Machine-learning estimates for known or invented materials (not calculations):

Calculations on C₁₈H₂₄InN₁₄O₆ in R-3 with ML-r2SCAN+rVV10 yield an energy separation ΔE to the next valence band of 0.020 eV.